Learned estimates of DFT results for possibly hypothetical materials

## tungsten diselenide (space group P63/mmc), neutral point defect Va(Se), at the Se-rich extreme
ML-r2SCAN+rVV10 results
E_form: 3.21 eV

## Ta4MnNb4In3C5 (space group P3), neutral point defect Va(C), at the C-rich extreme
ML-r²SCAN results
E_form: 1.98 eV

## YNiTiS5 (space group R3), neutral point defect Va(S), at the S-rich extreme
ML-r²SCAN results
E_form: 0.24 eV

## Th6Ta3Zn23AsS (space group Fm-3m), neutral point defect Va(Zn), at the Zn-rich extreme
ML-r²SCAN results
E_form: 1.01 eV

## La8Si (space group I4/mmm), neutral point defect Va(La), at the La-rich extreme
ML-r²SCAN results
E_form: 0.93 eV

## SrBiNbO6 (space group P-31c), neutral point defect Va(Nb), at the Nb-rich extreme
ML-r²SCAN results
E_form: 13.82 eV

## Fe13Ge3 (space group Amm2), neutral Fe vacancy, Fe-rich
ML-r²SCAN results
E_form: 0.86 eV

## BaCu2GeS4 (space group P3121), neutral Ba vacancy, Ba-rich
ML-r2SCAN+rVV10 results
E_form: 6.27 eV